Estimated by a model fitted to DFT

Compound  Space group  Case  Theory  Remark  Result
TiC  Fm-3m  Au migration by the vacancy mechanism, rock-salt, on C's site, paired with a vacancy of C  surrogate r2SCAN meta-GGA  -  migration barrier 4.47 eV
polar orthorhombic hafnium(IV) oxide  Pca21  Al-I pair (Al_Hf–I_O)  ML-estimated HSE06 hybrid DFT  shallow levels aren't counted  (2+/4+) CTL above the VBM 0.96 eV
Ag  Fm-3m  As migration by the vacancy mechanism, fcc, on Ag's site, paired with a vacancy of Ag  ML-estimated r2SCAN meta-GGA  -  migration barrier 0.54 eV
α-quartz silicon(IV) oxide  -  Al-H pair (Al_Si–H_i)  ML-estimated HSE06 hybrid DFT  -  association energy (energy cost of separating the pair) for (Al_Si–H_i)^× from Al_Si′ + H_i^• 1.68 eV
bixbyite yttrium sesquioxide  -  Ca-Zn pair (Ca_Y–Zn_Y)  estimated HSE06 hybrid DFT  shallow levels aren't counted  (4−/2−) CTL below the CBM 0.05 eV
aluminium nitride  -  Be-Na pair (Be_Al–Na_i)  ML-HSE06 hybrid DFT  -  association energy (energy cost of separating the pair) for (Be_Al–Na_i)^• from Be_Al^× + Na_i^• 0.49 eV
lithium metatantalate  R3c  Sc_i migration, rhombohedral, +3 charge state  ML-estimated r2SCAN meta-GGA  -  migration barrier 2.51 eV
hexagonal boron nitride  -  Cr-H pair (Cr_i–H_i)  ML-predicted HSE06 hybrid DFT  -  association energy (energy cost of separating the pair) for (Cr_i–H_i)^× from Cr_i^• + H_i′ 2.38 eV
scandium sesquioxide  Ia-3  interstitial vanadium diffusion, bixbyite, +5 charge state  ML-estimated HSE06 hybrid DFT  -  migration barrier 1.85 eV
hafnium zirconate  Pc  Ge-Re pair (Ge_Zr–Re_Hf), ordered mixed crystal  ML-predicted HSE06 hybrid DFT  shallow levels aren't counted  (4−/3−) CTL above the VBM 5.09 eV
β-gallium sesquioxide  C2/m  Al-Mo pair (Al_Ga–Mo_Ga)  surrogate HSE06 hybrid DFT  shallow levels aren't counted  (2+/3+) CTL above the VBM 1.32 eV
monoclinic zirconium(IV) oxide  -  Ba-N pair (Ba_Zr–N_O)  surrogate HSE06 hybrid DFT  shallow levels aren't counted  (2+/3+) CTL above the VBM 1.51 eV
4H-carborundum  -  B-N pair (B_C–N_i)  ML-HSE06 hybrid DFT  -  association energy (energy cost of separating the pair) for (B_C–N_i)′ from B_C′ + N_i^× 0.47 eV
magnesium monoxide  -  Al-As pair (Al_Mg–As_O)  estimated HSE06 hybrid DFT  shallow levels aren't counted  (+/2+) CTL above the VBM 1.69 eV
wurtzite beryllium monoxide  -  P-vacancy pair (P_O–V_O)  ML-HSE06 hybrid DFT  -  association energy (energy cost of separating the pair) for (P_O–V_O)^•••• from P_O^•• + V_O^•• -1.18 eV
alpha-Al2O3  R-3c  La on Al's site next to interstitial F  estimated HSE06 hybrid DFT  -  association energy (energy cost of separating the pair) for (La_Al–F_i)′ from La_Al^× + F_i′ 0.66 eV
c-boron monoarsenide  -  Re-Sc pair (Re_B–Sc_B)  ML-estimated HSE06 hybrid DFT  -  association energy (energy cost of separating the pair) for (Re_B–Sc_B)^× from Re_B^× + Sc_B^× 0.21 eV
gallium monophosphide  -  Sn-vacancy pair (Sn_Ga–V_P)  ML-predicted HSE06 hybrid DFT  -  association energy (energy cost of separating the pair) for E_F = E_v + E_g/2 1.08 eV
tetragonal strontium titanium trioxide  I4/mcm  Be-Se pair (Be_Sr–Se_O)  ML-predicted HSE06 hybrid DFT  -  association energy (energy cost of separating the pair) for (Be_Sr–Se_O)^× from Be_Sr^× + Se_O^× 0.83 eV
wolfram  -  diffusion of the B_W-V_W complex  ML-estimated r2SCAN meta-GGA  -  migration barrier 1.82 eV
2H-moly disulfide  P63/mmc  F-Nb pair (F_S–Nb_Mo)  surrogate HSE06 hybrid DFT  -  association energy (energy cost of separating the pair) for (F_S–Nb_Mo)′ from F_S^× + Nb_Mo′ 0.27 eV
α-quartz germanium(IV) oxide  P3121  Be-Sc pair (Be_Ge–Sc_Ge)  estimated HSE06 hybrid DFT  shallow levels aren't counted  (2−/−) CTL below the CBM 2.08 eV
zinc monoxide  -  F-N pair (F_O–N_i)  ML-estimated HSE06 hybrid DFT  -  association energy (energy cost of separating the pair) for neutral defects 1.88 eV
zinc-blende ZnS  F-43m  Mg on Zn's site next to a vacancy of S  ML-HSE06 hybrid DFT  -  association energy (energy cost of separating the pair) for (Mg_Zn–V_S)′′ from Mg_Zn^× + V_S′′ 0.28 eV
wurtzite GaN  P63mc  interstitial Ga next to interstitial H  ML-predicted HSE06 hybrid DFT  shallow levels aren't counted  (2+/4+) CTL above the VBM 0.91 eV
tungstenite (tungsten(IV) sulfide)  P63/mmc  Nb-Zr pair (Nb_W–Zr_W)  ML-predicted HSE06 hybrid DFT  -  association energy (energy cost of separating the pair) for neutral defects -0.06 eV
hafnon (hafnium(IV) silicate)  -  Na-Sc pair (Na_Si–Sc_Si)  estimated HSE06 hybrid DFT  -  association energy (energy cost of separating the pair) for (Na_Si–Sc_Si)′′ from Na_Si′ + Sc_Si′ 0.18 eV
hexagonal La2O3  P-3m1  S on O's site next to Ti on La's site  ML-estimated HSE06 hybrid DFT  shallow levels aren't counted  (0/+) CTL below the CBM 1.37 eV
bixbyite diindium trioxide  -  S-S pair (S_O–S_O)  ML-predicted HSE06 hybrid DFT  -  association energy (energy cost of separating the pair) for Fermi level at the host's own trapped hole's level -4.68 eV
indium gallium zinc oxide  P2/m  Ta-F pair (Ta_Zn–F_i), ordered mixed crystal  estimated HSE06 hybrid DFT  -  association energy (energy cost of separating the pair) for (Ta_Zn–F_i)^• from Ta_Zn^•• + F_i′ 1.07 eV
germanium  -  Be-H pair (Be_i–H_i)  ML-predicted HSE06 hybrid DFT  -  association energy (energy cost of separating the pair) for neutral defects 1.67 eV
β-Si3N4  P63/m  Ag on Si's site next to C on Si's site  surrogate HSE06 hybrid DFT  -  association energy (energy cost of separating the pair) for (Ag_Si–C_Si)^× from Ag_Si^× + C_Si^× 1.49 eV